{"formula": "bilayer of Ta2CuS4", "xc": "ML-r2SCAN+rVV10", "remark": "this method failed a lab check", "energy per unit area required to separate the layers [J m⁻²]": 0.400}
{"formula": "β-Al1.25In0.5Ga0.25O3/β-AlIn0.5Ga0.5O3, strained to β-Al1.25In0.5Ga0.25O3 (010)", "xc": "an ML model of a dielectric-dependent hybrid with spin–orbit coupling", "remark": "this method failed a lab check", "hole barrier from β-Al1.25In0.5Ga0.25O3 into β-AlIn0.5Ga0.5O3 [eV]": -0.10}